Estimated by a model fitted to DFT

[ML-r²SCAN+rVV10] orthorhombic Nb2C(100) on 4H SiC(10-10) (remark: this method failed a lab check: work of separation): interface separation energy = 3.89 J m⁻²
[ML-r²SCAN+rVV10] P-6m2 WC(11-20) on Fm-3m PtIn2(111): interface separation energy = 2.42 J m⁻²
[ML-r²SCAN+rVV10] C2/m Ni3Sn4(20-1) on P-62m Pt2Ge(10-11): interface separation energy = 2.59 J m⁻²
[ML-r²SCAN+rVV10] orthorhombic GeSe(001) on orthorhombic ZnSb(100): interface separation energy = 0.31 J m⁻²
[ML-r²SCAN+rVV10] I4/m Hf5Te4(110) on P-3m1 PtSe2(0001): interface separation energy = 0.74 J m⁻²
[ML-r²SCAN+rVV10] zinc blende-structured BN(110)/Cu3Au(111) interface (remark: this method failed its lab check): work of interfacial separation per unit area = 1.14 J m⁻²
[ML-r²SCAN+rVV10] fcc Pt(111) on orthorhombic Y4C5(010): interface separation energy = 4.09 J m⁻²
[ML-r²SCAN+rVV10] zircon-type CaCrO4(110) on orthorhombic TcP3(100): interface separation energy = 1.06 J m⁻²